| Compound | Space group | System | Functional | Remark | Result |
|---|---|---|---|---|---|
| LaRh₂–Si(111) interface, with segregated Se | - | - | ML-r2SCAN | - | areal energy density of the interface -1.13 J m⁻² |
| amorphous W64Hf22N14 | - | - | ML-r2SCAN | a learned potential made the glass | density 16.17 g cm⁻³ |
| Rb3Tc8 | P-1 | (10-1) surface | ML-r2SCAN | - | vacuum work function 2.02 eV |
| Eu9Mg2CdO3 | C2/c | - | ML-r2SCAN | - | modulus of elasticity in shear 19.1 GPa |